{"compound": "monolayer WSi2N4 on As(01-12)", "method": "ML-r²SCAN+rVV10 with HSE06 band edges", "remark": "this method failed a lab check", "electron barrier [eV]": 1.4}
{"compound": "monolayer MoSSe (S side down) on HfTe2", "method": "ML-r²SCAN+rVV10 with HSE06 band edges", "remark": "this method failed a lab check", "electron barrier [eV]": 0.5}
{"compound": "ML PtSe2 supported on RhTe2", "method": "ML-r²SCAN+rVV10 with HSE06 band edges", "remark": "this method failed a lab check", "electron barrier [eV]": 0.8}
{"compound": "ML HfS2 supported on MoSi2 (110)", "method": "ML-r²SCAN+rVV10 with HSE06 band edges", "remark": "this method failed a lab check", "electron barrier [eV]": 0.3}
{"compound": "ML MoTe2 supported on Zr (0001)", "method": "ML-r²SCAN+rVV10 with HSE06 band edges", "remark": "this method failed a lab check", "electron barrier [eV]": 0.6}
{"compound": "monolayer phosphorene on Pt(111)", "method": "ML-r²SCAN+rVV10 with HSE06 band edges", "remark": "this method failed a lab check", "electron barrier [eV]": 0.4}
{"compound": "ML WS2 supported on VN (100)", "method": "ML-r²SCAN+rVV10 with HSE06 band edges", "remark": "this method failed a lab check", "electron barrier [eV]": 0.3}
{"compound": "monolayer GaTe on Ru(11-20)", "method": "ML-r²SCAN+rVV10 with HSE06 band edges", "remark": "this method failed a lab check", "electron barrier [eV]": 0.9}
{"compound": "ML SnS2 supported on Y (10-10)", "method": "ML-r²SCAN+rVV10 with HSE06 band edges", "remark": "this method failed a lab check", "electron barrier [eV]": 0.6}
{"compound": "ML α-In2Se3 (octahedral In down) supported on W (111)", "method": "ML-r²SCAN+rVV10 with HSE06 band edges", "remark": "this method failed a lab check", "electron barrier [eV]": -0.1}
{"compound": "ML SnO supported on TaN (110)", "method": "ML-r²SCAN+rVV10 with HSE06 band edges", "remark": "this method failed a lab check", "electron barrier [eV]": 1.8}
{"compound": "ML HfS2 supported on NiTe2", "method": "ML-r²SCAN+rVV10 with HSE06 band edges", "remark": "this method failed a lab check", "electron barrier [eV]": 0.3}